Machine-learning estimates, not calculations

The vanadium interstitial neighboring a F atom occupying a N lattice site in sinoite (Si2N2O) was studied in ML-HSE06 (remark: shallow levels aren't counted), where its (-/2-) level's depth below the conduction band minimum equals 0.48 eV.

La at a site normally held by Be adjacent to Ga on the Be sublattice in wurtzite BeO was studied in ML-HSE06, where its binding energy (Fermi level at the valence band's top) equals -0.87 eV.

Within surrogate r2SCAN, the 0 state of the interstitial Pt atom in SnO in P4/nmm (tetragonal) is found to have a migration barrier of 0.94 eV.

Within estimated HSE06, an O atom occupying a Si site next to interstitial Si in α-quartz SiO2 (remark: shallow levels aren't counted) is found to have a ε(-1/-2) − E_V of 6.7 eV.

Within ML-predicted HSE06, C on O's site next to Ni on Zn's site in wurtzite ZnO in P63mc (remark: shallow levels aren't counted) is found to have a location of ε(+4/+3) above the valence band edge of 0.38 eV.

Within ML-r2SCAN, Ar_int, q = 0 in GaSb in F-43m (zinc-blende) is found to have a hopping barrier for long-range diffusion of 0.97 eV.

P at a site normally held by O paired with N at a site normally held by O at nearest-neighbour distance in bixbyite Sc2O3 was studied in surrogate HSE06 (remark: shallow levels aren't counted), where its 0/-2 charge-state transition energy above the VBM equals 3.48 eV.

Within ML-r2SCAN, diffusing Ti interstitials carrying total charge +1 in Cu2O in Pn-3m (cuprite) is found to have a long-range migration barrier of 0.43 eV.

Within surrogate HSE06, Al on In's site next to Y on In's site in zinc-blende InP in F-43m is found to have a binding energy of the 0 complex of 0 eV.

Within ML-estimated r2SCAN, Sb in interstitial configuration, q = +1 in BAs in F-43m (zinc-blende) is found to have a long-range migration barrier of 1.77 eV.

Mn substituting for Hf paired with a vacant Hf site in Hf0.5Zr0.5O2 in hafnia's polar orthorhombic form, with Hf and Zr in alternate (001) planes was studied in estimated HSE06 (remark: shallow levels aren't counted), where its thermodynamic -1/-2 level above the valence band equals 1.92 eV.

P replacing a W atom beside Fe substituting for W in 2H-WSe2 in P63/mmc was studied in surrogate HSE06 (remark: shallow levels aren't counted), where its E(0/-1) − E_VBM equals 0.31 eV.

Hf migration by the interstitial mechanism in ZnS in F-43m (zinc-blende, charge +2) was studied in ML-predicted HSE06, where its diffusion barrier equals 1.26 eV.

Within ML-estimated HSE06, a complex of La replacing an Al atom and the Al vacancy in wurtzite AlN in P63mc (remark: shallow levels aren't counted) is found to have a -1/-2 charge-state transition energy above the VBM of 2.53 eV.

Within estimated HSE06, mobile interstitial C carrying total charge 0 in Y3Al5O12 (garnet) is found to have an energy barrier for diffusion (excluding formation) of 1.51 eV.

A single Hf vacancy in the first coordination shell of the Y-on-Hf substitution in ferroelectric orthorhombic HfO2 was studied in ML-HSE06, where its binding energy at E_F = the host's own trapped hole's level equals 0.74 eV.